Fe4Sr3Zn4 (Immm, #71) by ML-r2SCAN → universal elastic anisotropy index 0.72
La3LiSe7Sn (C2, #5) by ML-r²SCAN+rVV10 → rate of change of the band gap with pressure -25 meV/GPa